Formula, Symmetry, Method, Remark, Linear pressure coefficient of E_g [meV/GPa]
Tb6VSi2S14, P1, ML-r2SCAN, 4f levels left out, -23